{"compound": "R3m KNO3(11-20) on Fm-3m BaSe(100), fit 2", "method": "ML-r²SCAN+rVV10", "remark": "this method failed a lab check", "ideal work of separation [J/m^2]": 0.31}